Neural-network predictions for possibly hypothetical materials (not simulated directly)

ML-r2SCAN predicts that Ti and Ga on each other's sites in Sr2Ti3Ga5 (space group Ibam) (charge: 0) has a close anti-site pair energy of 1.19 eV.
ML-r²SCAN+rVV10 gives the S–O antisite pair in Ge₂OS (space group P2₁/m) (charge: 0) a close anti-site pair energy of 1.26 eV.
ML-r2SCAN gives Ge and Si on each other's sites in Ge20Si3 (space group Pm-3n) (charge: 0) a close anti-site pair energy of -0.09 eV.
ML-r2SCAN gives the Os–Sc antisite pair in intermetallic ScZrOs₂ (space group Fm3̄m) (charge: 0) a close anti-site pair energy of 3.64 eV.
ML-r2SCAN gives the Co–Mo antisite pair in intermetallic Mo₇Co (space group Im3̄m) (charge: 0) a close anti-site pair energy of 0.44 eV.
ML-r2SCAN gives the Ca–Sc antisite pair in calcium scandium oxide CaSc₂O₄ (space group Pnma) (charge: 0) a close anti-site pair energy of 1.64 eV.
ML-r2SCAN gives the Ag–Cr antisite pair in silver chromium sulfide AgCr₂S₄ (space group Fd3̄m) (charge: 0) a close anti-site pair energy of 1.45 eV.
ML-r²SCAN+rVV10 predicts that the Sr–S antisite pair in SrSeS₂ (space group C2/c) (charge: 0) has a close anti-site pair energy of 3.33 eV.